Surrogate-model predictions for materials that may not exist (not calculations).

Crystal  Theory  Remark  E_v(film) - E_v(substrate) [eV]
GeSn(110) (F4̄3m)/rhombohedral MgTiO₃(101̄4) interface  ML-r2SCAN+rVV10 with HSE06 band edges  -  4.21
cubic LiF(100)/cubic InSb(110) interface  ML-r2SCAN+rVV10 with HSE06 band edges  -  -5.11
orthorhombic SiS₂(010)/rhombohedral MgCN₂(011̄2) interface  ML-r2SCAN+rVV10 with HSE06 band edges  -  -0.92
monoclinic AlGa₃N₄(010) [wurtzite (11-20)]/orthorhombic Sr₂In₂O₅(100) interface, coincidence cell 2  ML-r2SCAN+rVV10 with HSE06 band edges  -  -0.76
tetragonal Th₂N₂Te(101)/trigonal Te(101̄0) interface  ML-r2SCAN+rVV10 with HSE06 band edges  -  0.03
cubic SrF₂(111)/cubic PbS(100) interface  ML-r2SCAN+rVV10 with HSE06 band edges  -  -5.21
orthorhombic Rb₂ZnCl₄(011)/hexagonal CdSe(0001)A interface  ML-r2SCAN+rVV10 with HSE06 band edges  -  -2.26
orthorhombic NdScO₃(001)/orthorhombic SrBi₂Ta₂O₉(100) interface  ML-r2SCAN+rVV10 with HSE06 band edges  4f levels left out  0.09
orthorhombic BeSiN₂(100)/orthorhombic PbZrO₃(001) interface  ML-r2SCAN+rVV10 with HSE06 band edges  -  0.37
cubic MgS(100)/tetragonal MgF₂(100) interface  ML-r2SCAN+rVV10 with HSE06 band edges  -  5.29
tetragonal InGaP₂(100) [zincblende (110)]/orthorhombic Rb₂PtS₂(011) interface, coincidence cell 3  ML-r2SCAN+rVV10 with HSE06 band edges  -  -0.42
orthorhombic Mg₂PN₃(100)/cubic SrO(100) interface  ML-r2SCAN+rVV10 with HSE06 band edges  -  1.57
cubic RbMnF₃(100)/tetragonal BiOBr(001) interface, coincidence cell 2  ML-r2SCAN+rVV10 with HSE06 band edges  -  1.58
cubic SrF₂(111)/hexagonal MoSe₂(0001) interface  ML-r2SCAN+rVV10 with HSE06 band edges  -  -4.12
Pmn21 Cu2MgSiSe4(010) on Cm ScAl3N4(010) [wurtzite (11-20)]  ML-r2SCAN+rVV10 with HSE06 band edges  -  1.25
rhombohedral RbSmSe₂(101̄4)/tetragonal PrOCl(001) interface  ML-r2SCAN+rVV10 with HSE06 band edges  4f levels left out  2.57
cubic CaS(100)/orthorhombic FeSe₂(101) interface  ML-r2SCAN+rVV10 with HSE06 band edges  -  -0.54
Cmc21 Ca3Ti2O7(100) on P63/mmc TlInS2(10-12), fit 2  ML-r2SCAN+rVV10 with HSE06 band edges  -  -1.53
trigonal CaMg₂Sb₂(0001)/tetragonal SnO₂(110) interface  ML-r2SCAN+rVV10 with HSE06 band edges  -  3.44
tetragonal KN₃(112)/cubic La₂Sn₂O₇(100) interface  ML-r2SCAN+rVV10 with HSE06 band edges  -  0.28
P-4m2 AlInAs2(100) [zincblende (110)] on Cmcm La3TaO7(110)  ML-r2SCAN+rVV10 with HSE06 band edges  -  2.29
monoclinic AlGa₃N₄(010) [wurtzite (11-20)]/cubic InP(111)A interface, coincidence cell 3  ML-r2SCAN+rVV10 with HSE06 band edges  -  -1.25
rhombohedral Ba₃P₂O₈(0001)/cubic InP(100) interface  ML-r2SCAN+rVV10 with HSE06 band edges  -  -2.48
cubic LiF(100)/cubic SrTiO₃(110) interface  ML-r2SCAN+rVV10 with HSE06 band edges  -  -2.74